These calculated values have been blurred a little, so none is exact.

We consider the complex formed by S substituting for C and Be substituting for Si in 4H-silicon carbide, for which the approximate r2SCAN binding energy ((Be_{Si}-S_{C})^0 from Be_{Si}^2- + S_{C}^2+, energy released on pairing) is 3.07 eV.
In the case of the InAs0.6875P0.3125/InAs0.3125P0.6875 interface grown on InAs0.6875P0.3125(110), the conduction-band offset (InAs0.3125P0.6875 minus InAs0.6875P0.3125) from approximate HSE06 + spin-orbit coupling is about -0.02 eV.
Applied to a Σ19(331) grain boundary in Rh with O in hole 1, approximate r2SCAN gives the segregation energy per point defect as -1.36 eV.
Based on approximate r²SCAN+rVV10, the reversible work per unit area to separate the interface into two free surfaces for a film of Ni(111) on molybdite-type MoO3(100) (remark: this method failed a lab check: a work of adhesion's change between two substrates) is estimated at about 1.5 J/m².
The entry for As on Si's site next to a vacancy of Si in alpha-quartz SiO2 (P3221) (remark: As_Si–v_Si(-1) has rearranged away from the named sites; the host may rearrange around As_Si–v_Si(-1)) records the approximate HSE06 (−/0) acceptor level above the valence band as 3.57 eV.
The valence-band offset (GdAlO3 minus BaSnO3) obtained with approximate r²SCAN+rVV10 with HSE06 band edges for GdAlO3(100)/BaSnO3(110) (remark: 4f levels left out) is about 0.6 eV.
For Ti on Ga's site next to Zr on Ga's site in β-Ga2O3 (C2/m), the binding energy (neutral defects, energy released on pairing) expected from approximate HSE06 is 0.4 eV.
